Estimates, from a fitted model

Sample: Rh$_{0.2}$Cr$_{0.8}$Se$_{1.9}$. Known ML-estimated tensile modulus: 101 GPa.
In what follows, the ML-estimated elastic modulus of Ba$_{0.42}$Zr$_4$Sb$_{4.32}$Fe$_{7.68}$ is taken as 150 GPa.
We note that Ti6RuGeC4 has an ML-estimated Young modulus of 330 GPa.